# Predictions of a model fitted to DFT for known or invented materials (not calculations)

When triclinic Zn2SiPo2P [P-1, #2] is calculated with ML-r2SCAN shifted to the HSE06 gap with spin–orbit coupling, the Δn(589 nm) is 0.56.